Surrogate-model predictions (not first-principles results).

Na4GaPt (P4/mcc), (101) surface | ML-r²SCAN | work function: 2.5 eV
amorphous Ag14Ge20Ta15S51 | ML-r2SCAN+rVV10 (remark: a learned potential made the glass) | ΔE_form: -0.4 eV atom⁻¹
ScZr2C2O2 (R-3m, rhombohedral) | ML-r2SCAN+U | shear modulus G: 88 GPa
palladium iridium sulfide (PdIrS4) (C2/m, monoclinic) | ML-r2SCAN+rVV10 | bare plasma frequency ω_pl: 3.1 eV
MgBr2(0001)/Ag2BaGeS4(001) interface | ML-r2SCAN+rVV10 with HSE06 band edges | valence band discontinuity ΔE_v (positive if higher in MgBr2): -2.8 eV
lanthanum gallium nitride (LaGa3N4) (P6_3mc, hexagonal), temperature: 300 | ML-r²SCAN | r2SCAN-BTE orientationally averaged lattice thermal conductivity at 300 K in the isotopically pure limit: 11 W/m-K
a-SiHfAlOxNy (Si:Hf:Al = 40:34:26, O:N = 95:5) | ML-r2SCAN+rVV10 (remark: a learned potential made the glass) | tensile modulus: 110 GPa
Cu2NiF8 (Pbcn) | ML-r2SCAN+U | hole mass: 8 m_e